Machine-learning estimates, not calculations

compound; system; theory; remark; transition level above valence band (+1/0) [eV]
bixbyite In₂O₃; Fᵢ–Sr_In pair; ML-estimated hybrid DFT (HSE06); shallow levels aren't counted; 0.42